Properties predicted by machine learning for materials that may not exist (not calculations).

According to ML-r²SCAN+U, RbMgCl3 (P63/mmc) has a largest phonon frequency in the Brillouin zone of 392 cm^-1.